A fitted model's guesses for possibly hypothetical materials (not simulated directly)

ML-DFT-r2SCAN predicts that ordered Al0.5Ga0.5Zn (#63) has a reflectivity (550 nm) of 82.4 %. ML-DFT-r2SCAN predicts that Al4Fe4Ir4PdRu3 (F-43m) has a reflectivity (550 nm) of 56.0 %.